Surrogate-model predictions

HfZrO4 (space group Pc), nearest-neighbour pair of one Sr atom in place of a host Zr atom and B substituting for Zr, an ordered alloy; ML-estimated HSE06 (remark: shallow levels aren't counted); 0/-1 level, VBM-referenced: 1.03 eV
wurtzite GaN (space group P63mc), Al_Ga-Co_i complex; ML-HSE06 (remark: shallow levels aren't counted); +3/+2 level relative to the VBM: 0.08 eV